Estimated by a model fitted to DFT

Fm-3m Co(110) on a Pmmn Ag3Sn(100) substrate; estimated r2SCAN+rVV10; work of separation 2.75 J/m²
P4_2/mnm MoO2(101) on a P6_3/mmc Er(10-11) substrate; estimated r2SCAN+rVV10; work of separation 4.77 J/m²
Pm-3m SrMg(111) on a Fm-3m Rb2Se(111) substrate; estimated r2SCAN+rVV10 (remark: this method failed a lab check: work of separation); work of separation 0.61 J/m²
Pm-3m ScPt3(111) on a P6_3mc BeO(0001)A substrate; estimated r2SCAN+rVV10 (remark: this method failed a lab check: work of separation); work of separation 2.41 J/m²
Im-3m Cr(110) on a Pnma ZrPtGe(001) substrate; estimated r2SCAN+rVV10; work of separation 4.01 J/m²
I4/mcm W5Si3(110) on an I-42d CuGaTe2(110) substrate; estimated r2SCAN+rVV10 (remark: this method failed a lab check: work of separation); work of separation 2.16 J/m²
Fm-3m YN(100) on a Fd-3m Si(100) substrate; estimated r2SCAN+rVV10; work of separation 1.35 J/m²
Cmcm NiB(010) on a Pnnm CuSe2(010) substrate; estimated r2SCAN+rVV10; work of separation 1.08 J/m²